Compound	Space group	Method	Result
Li2Cd3GeTe3O2S	P1	ML-r2SCAN+rVV10	tensile modulus 44.2 GPa
Co5Ga6O5Ti4	R-3m	ML-r2SCAN	Debye-averaged speed of sound 3.70 km/s